Cd(0001)/V-terminated VB2(0001) interface by ML-r2SCAN+rVV10 (remark: this method failed a lab check) -> work of interfacial separation per unit area 2.96 J/m2
Pt(111)/VC(001) interface by ML-r2SCAN+rVV10 (remark: this method failed a lab check) -> work of interfacial separation per unit area 2.98 J/m2
Ce(001) on ZrO2(−111) (baddeleyite structure) by ML-r2SCAN+rVV10 (remark: this method failed a lab check) -> work of interfacial separation per unit area 1.77 J/m2
La(111)/Ni2Si(101) interface by ML-r2SCAN+rVV10 (remark: this method failed a lab check) -> work of interfacial separation per unit area 3.32 J/m2